Approximate values: calculated results with some random noise added.

Applied to In in Pd at 550 K, approximate DFT (r2SCAN) gives the grain boundary segregation free energy as 0.20 eV.
The short answer is that the approximate hybrid DFT (HSE06) E_bind (Fermi level in the middle of the gap, > 0 is attractive) for the N(B)–Vac(B) center in h-BN (No. 194) (remark: v_B can rearrange into a lower defect) is 1.72 eV.
For the N(O)–H(i) center in cubic Y2O3 (No. 206), the E_bind (neutral pair from neutral constituents, > 0 is attractive) expected from approximate hybrid DFT (HSE06) is about 4.49 eV.
Approximate HSE06 + SOC | S_Si at the a-Ti0.33(Si,Ge)0.67/Si0.5Ge0.5 contact (sample 4, plane 4, site 1, neighbours: 1 Ge, 3 Si) | change in n-type Schottky barrier height | about -0.5 eV
Note on Al on Si's site next to S on O's site in alpha-quartz SiO2 (P3221): trap level E_t − E_v (+/0) with approximate hybrid DFT (HSE06) is about 1.99 eV.
In this work, the valence-band edge of ZnCN2 above that of Si3Ge for a ZnCN2 (100) (I-42d)/Si3Ge (210) (P-4m2) [diamond structure (310)] stack at the approximate r2SCAN+rVV10 with HSE06 band edges level is -2.31 eV.
The metastable trap level E_t − E_v (−/2−) that approximate hybrid DFT (HSE06) assigns to the Ga(Zr)–Ta(Zr) center in monoclinic ZrO2 (No. 14) is 5.17 eV.
The value we adopt for the approximate hybrid DFT (HSE06) trap level E_t − E_v (3+/+) of the Cl(O)–Si(Zr) center in monoclinic ZrO2 (No. 14) (remark: the host may rearrange around Cl_O–Si_Zr(+3)) is about 0.3 eV.
